Estimates for ideal, clean interfaces

crystal  theory  work of separation [J/m²]
I4/mmm Y2BiO2(101) on P63/mcm Sc5Ge3(0001)  ML-estimated r²SCAN+rVV10  2.16
Cmc21 ZrGeTe4(010) on Immm Rb2PtS2(011)  ML-estimated r²SCAN+rVV10  0.26